Approximate values: calculated results with some random noise added.

Next is a Σ5(310) grain boundary in W with B in hole 1, where approximate r2SCAN (Ansatz, on a learned potential's structure, coarse mesh) puts the E_seg per defect at -4.8 eV.
Approximate r2SCAN (VASP, relaxed) predicts the Φ_Bn shift for As for Si in the film (site 2, with 4 Ti, 2 Ge and 1 Si as neighbours) at a contact of amorphous Ti0.50(Si,Ge)0.50 on Si0.5Ge0.5, sample 21 to be about 0.1 eV.
We report the approximate HSE06 E(1-/3-) - E_VBM for a defect pair of a P substitutional on Si and a Ge substitutional on Si in beta-silicon nitride (remark: Ge_Si–P_Si(-3) has rearranged away from the named sites; some electrons of Ge_Si–P_Si(-3) may be the host's own) as 5.0 eV.
Next is the SiGe (93.75% Ge)–SiGe (65.625% Ge) heterointerface, strained to Ge (001), where approximate HSE06+SOC puts the conduction-band offset (second layer minus the first layer) at -0.3 eV.
Our approximate r2SCAN estimate of the E(1+/1-) - E_VBM for a defect pair of a C substitutional on Si and an As substitutional on Si in alpha-quartz silica (#154) (remark: the host may rearrange around As_Si–C_Si(-1)) is 3.09 eV.
For a defect pair of a Cl substitutional on O and an Al substitutional on Zn in B4 zinc oxide, the pairing energy (positive if bound) for E_F at the VBM expected from approximate HSE06 is about -1.0 eV.
The value we adopt for the approximate PBE0 pairing energy (positive if bound) for Ge_Ga¹⁺ + Zn_Ga⁰ -> (Ge_Ga–Zn_Ga)¹⁺ of a defect pair of a Zn substitutional on Ga and a Ge substitutional on Ga in β-gallium oxide (#12) is 0.0 eV.
The approximate r2SCAN with HSE06 band edges number for the hole barrier height of a film of Hf₅Ga₃ on zinc oxide (000-1) (remark: this method failed its lab check) is 2.72 eV.
As for P substituting for Ge or Si at the interface between Si₀.₅Ge₀.₅ and the Ge(001) substrate (0.78×10¹⁴ atoms/cm²) (remark: the alloy is an ordered stand-in), the ΔE_seg (Si₀.₅Ge₀.₅ bulk → interface) with approximate r2SCAN comes out at about 0.03 eV.
If you need the electron barrier height for molybdenum (110)/tetragonal zirconia-structured zirconia (101), approximate r2SCAN+rVV10 with HSE06 band edges gives 1.41 eV.
In the approximate r2SCAN+rVV10 with HSE06 band edges description of the molybdenum diselenide/SiH vdW heterojunction, the conduction-band offset (top layer minus the bottom layer) is -1.32 eV.
